Machine-learning estimates, not calculations

Q: What does surrogate HSE06 give for Se occupying one O site and N substituting for O on neighbouring sites in β-Ga2O3?
A: The complex binding energy with E_F at the conduction band's bottom is 0.06 eV.

Q: What does estimated HSE06 give for As on Hf's site next to Te on O's site in monoclinic HfO2?
A: The binding energy when E_F lies at the conduction band's bottom is 1.24 eV.